Estimates for ideal, clean interfaces

Cu₃NbS₄(110) (P4̄3m) on top of OsSb₂(110) (Pnnm)
functional: ML-estimated r2SCAN+rVV10
work of separation: 0.9 J/m²

Mg(0001) on Li-terminated γ-LiAlO2-structured LiAlO₂(101)
functional: ML-estimated r2SCAN+rVV10
remark: this method failed a lab check: a work of adhesion's change between two substrates
work of separation: 0.6 J/m²

MoP(101̄1) (P6̄m2) on top of W₂C(101) (Pbcn)
functional: ML-estimated r2SCAN+rVV10
work of separation: 4.2 J/m²

K₃Bi(101̄0) (P6₃/mmc) on top of AgInSe₂(103) (I4̄2d)
functional: ML-estimated r2SCAN+rVV10
work of separation: 0.8 J/m²

Ag(100) (Fm3̄m) on top of Nb₃Ge(100) (Pm3̄n)
functional: ML-estimated r2SCAN+rVV10
work of separation: 2.5 J/m²

Ti₂GaC(0001) (P6₃/mmc) on top of Mo₂B(101) (I4/mcm)
functional: ML-estimated r2SCAN+rVV10
work of separation: 4.8 J/m²

Ba₃SnO(100) (Pm3̄m) on top of Sb(0001) (R3̄m)
functional: ML-estimated r2SCAN+rVV10
work of separation: 1.1 J/m²

FePt(100) (P4/mmm) on top of NdMg₂(100) (Fd3̄m)
functional: ML-estimated r2SCAN+rVV10
work of separation: 3.6 J/m²

NiSb₂(010) (Pnnm) on top of RbHoSe₂(101̄4) (R3̄m)
functional: ML-estimated r2SCAN+rVV10
remark: this method failed a lab check: work of separation
work of separation: 0.4 J/m²

ScNiSb(110) (F4̄3m) on top of Sr₂SnS₄(010) (Ama2)
functional: ML-estimated r2SCAN+rVV10
work of separation: 1.2 J/m²

I4/mcm Co2B(101) on R-3m RbYS2(10-11)
functional: ML-estimated r2SCAN+rVV10
remark: this method failed a lab check: work of separation
work of separation: 0.9 J/m²

GaS(0001) (P6₃/mmc) on top of ZnF₂(100) (P4₂/mnm)
functional: ML-estimated r2SCAN+rVV10
work of separation: 0.3 J/m²

TbTe(100) (Fm3̄m) on top of HfGe₂(010) (Cmcm)
functional: ML-estimated r2SCAN+rVV10
work of separation: 1.4 J/m²

Ni(111) (Fm3̄m) on top of SiO₂(001) (I4̄2d)
functional: ML-estimated r2SCAN+rVV10
remark: this method failed a lab check: work of separation
work of separation: 1.8 J/m²

P3121 BaZnO2(0001) on I4/m Ba2CaWO6(101)
functional: ML-estimated r2SCAN+rVV10
work of separation: 1.8 J/m²

TiO₂(100) (P4₂/mnm) on top of BeO(112̄0) (P6₃mc)
functional: ML-estimated r2SCAN+rVV10
work of separation: 0.7 J/m²

CoAl(100) (Pm3̄m) on top of LaH₂(111) (Fm3̄m)
functional: ML-estimated r2SCAN+rVV10
work of separation: 3.3 J/m²

Gd₂BiO₂(001) (I4/mmm) on top of BaHCl(101) (P4/nmm)
functional: ML-estimated r2SCAN+rVV10
remark: this method failed a lab check: work of separation
work of separation: 1 J/m²

Fe(100) (Im3̄m) on top of V₂B₃(111) (Cmcm)
functional: ML-estimated r2SCAN+rVV10
work of separation: 4 J/m²

V(110) on rhenium diboride-structured ReB₂(112̄0)
functional: ML-estimated r2SCAN+rVV10
remark: this method has passed no lab check, and failed one on pairs that react
work of separation: 6.1 J/m²

Nb₂AlC(101̄0) (P6₃/mmc) on top of ZrN(100) (Fm3̄m)
functional: ML-estimated r2SCAN+rVV10
work of separation: 1.6 J/m²

LaInO₃(100) (Pnma) on top of Mg₂GeO₄(110) (Fd3̄m)
functional: ML-estimated r2SCAN+rVV10
work of separation: 3 J/m²

Pm-3m TbZn(111) on I4/mcm KInTe2(100)
functional: ML-estimated r2SCAN+rVV10
remark: this method failed a lab check: work of separation
work of separation: 1.8 J/m²

FeAl₆(111) (Cmcm) on top of FeNi(001) (P4/mmm)
functional: ML-estimated r2SCAN+rVV10
work of separation: 3.6 J/m²